tetragonal Dy<sub>2</sub>O<sub>2</sub>Te(101) on orthorhombic TiGe<sub>2</sub>(010) by ML-r2SCAN+rVV10 → shortest distance across 2.4 Å
tetragonal TiAl(101) on cubic ZnSe(111)B, fit 4 by ML-r2SCAN+rVV10 → shortest distance across 2.5 Å
C15 PrMg<sub>2</sub>(110) on anti-ThCr2Si2-type La<sub>2</sub>BiO<sub>2</sub>(101), fit 2 by ML-r2SCAN+rVV10 → shortest distance across 2.0 Å
P-3m1 BaMg2P2(0001) on P6/mmm YGe2(11-20) by ML-r2SCAN+rVV10 → shortest distance across 2.6 Å